Learned estimates of DFT results (not calculations):

CdO2 [Pbca]
functional: ML-r²SCAN+rVV10
electron density-of-states effective mass: 2.01 m_e

CePuBr6 [C2]
functional: ML-r²SCAN+rVV10
electron density-of-states effective mass: 15.8 m_e

Sr32Li6Se32S3 [I4/m]
functional: ML-DFT (r2SCAN)
electron density-of-states effective mass: 0.99 m_e

HeSr3Al2O6 [P4mm]
functional: ML-DFT (r2SCAN)
electron density-of-states effective mass: 0.50 m_e

InGaSb2Se8 [P222]
functional: ML-r²SCAN+rVV10
electron density-of-states effective mass: 1.19 m_e

Cs2Au2Se3S3 [P42/mcm]
functional: ML-r²SCAN+rVV10
electron density-of-states effective mass: 0.84 m_e

Rb2CeTiCoS6 [P-1]
functional: ML-r²SCAN+rVV10
electron density-of-states effective mass: 9.1 m_e

Rh2C4N2H4TeI2 [P-1]
functional: ML-r²SCAN+rVV10
electron density-of-states effective mass: 3.9 m_e

Ni2As2O7 [P1]
functional: ML-r²SCAN+U
electron density-of-states effective mass: 0.42 m_e

KCoSbS3 [P21/m]
functional: ML-DFT (r2SCAN)
electron density-of-states effective mass: 6.2 m_e

K3Cr3CoF14 [P21/c]
functional: ML-r²SCAN+U
electron density-of-states effective mass: 14.7 m_e

Nb3SF3Cl4 [P3m1]
functional: ML-r²SCAN+rVV10
electron density-of-states effective mass: 7.6 m_e